YGe/AlGaSb₂ (001) by ML-r2SCAN => interfacial energy per unit area (γ_int) 0.08 J/m^2
MgMn4Zn9In9Ag [P4/mmm] by ML-r2SCAN => ΔHf -0.02 eV per atom
ordered Al₃Te₁.₆Se₂.₄ [No. 5] by ML-r2SCAN => shear modulus 17.4 GPa
Mg₂SrSiO₆ [No. 12], Mg–Sr antisite pair, charge: 0 by ML-r2SCAN => defect formation energy E_form of a closely spaced antisite pair 2.24 eV